# Predictions of a model fitted to DFT

## non-crystalline Si16.2B14.7Al5.9O63.2
ML-r2SCAN with HSE06's shift results
remark: a learned potential made the glass; this method failed a lab check
predicted Tauc gap: 7.5 eV

## CoPd6Pt in C2/m, (201) surface
ML-RPBE results
ΔE_H (RPBE): -0.4 eV

## Cu(111)/YF3(001) (β-YF3 structure) interface
ML-r2SCAN+rVV10 results
remark: this method failed a lab check
interfacial cleavage energy: 0.6 J/m^2

## non-crystalline GeSiSeS (atomic ratio Ge:Si:Se:S = 28:14:40:18)
an ML model of a learned potential results
specific mass: 3.6 g cm⁻³

## Pt5Ga3 on top of AlSb(110)
ML-r2SCAN with HSE06 band edges results
remark: this method failed a lab check
barrier height ΦBn: 1.0 eV

## hexagonal platinum(II) oxide (PtO) in P-62m, #189
ML-r2SCAN, quasi-harmonic to first order results
average linear CTE at 300 K (r2SCAN): 5 ppm/K

## cubic NaF(100)/cubic LiCl(100) interface, fit 2
ML-r2SCAN+rVV10 with HSE06 band edges results
valence band offset (NaF relative to LiCl): -1.7 eV

## rhombohedral Au5Ag3S4 in R-3m, #166
ML-r2SCAN+rVV10 results
isotopically pure average lattice thermal conductivity at 300 K (r2SCAN, BTE): 0.6 W/(m K)

## monoclinic Ru2Ba12O15 in C2/m, #12
ML-DFT (r2SCAN) results
shear modulus: 37 GPa

## CuZn(110)/MgSiN2(010) (β-NaFeO2 structure) interface
ML-r2SCAN+rVV10 with HSE06 band edges results
barrier height ΦBn: 3.0 eV

## Mg3Cu2RuRh in P-4m2
ML-DFT (r2SCAN) results
E_f: -0.1 eV/atom

## rhombohedral CoBe4CuO6 in R-3m, #166
ML-r2SCAN+U results
shear modulus: 122 GPa

## CdPSbO6 in P-31c
ML-hybrid DFT (HSE06) results
predicted energy gap: 4.3 eV

## non-crystalline Ge22.6Mg9.5Zr4.4O63.5
ML-r2SCAN with HSE06's shift results
remark: a learned potential made the glass; this method failed a lab check
predicted Tauc gap: 4.6 eV

## non-crystalline Zr13.1Ta10Nb7.3O69.6
ML-r2SCAN+rVV10 results
remark: a learned potential made the glass
elastic modulus: 103 GPa

## cubic Al3Na4Ge3O12Cl in P-43n, #218, at T = 300 K
ML-DFT (r2SCAN) results
κL (isotopically pure): 5 W/(m K)

## monoclinic Tb5Sr6N15 in C2, #5
ML-hybrid DFT (HSE06) results
electronic dielectric constant: 6.6

## a-WP (atomic ratio W:P = 89:11)
ML-DFT (r2SCAN) results
remark: a learned potential made the glass
formation energy: 0.3 eV/atom

## monoclinic SnZnAg2Te3S in Cm, #8
ML-r2SCAN+rVV10 results
predicted energy gap: 0.1 eV

## amorphous Si72Y26Sr2 oxide
ML-hybrid DFT (HSE06) results
remark: a learned potential made the glass
predicted Eg including tail states: 5.8 eV

## hexagonal V3TiSb2 in P-6m2, #187
ML-DFT (r2SCAN) results
compression modulus: 99 GPa

## crystalline TaTi electrode on a-Al2O3
ML-DFT (r2SCAN) results
remark: a learned potential made the glass; this method failed a lab check
Φm,eff: 3.8 eV

## tetragonal MgBa2Ge2O7 in P-421m, #113, N_Ge
ML-hybrid DFT (HSE06) results
remark: further charges may be stable
ε(0/−1) − Ev: 3.5 eV

## Zn(0001)/ZnTiO3(10−14) (ilmenite structure) interface
ML-r2SCAN+rVV10 with HSE06 band edges results
barrier height ΦBn: 0.9 eV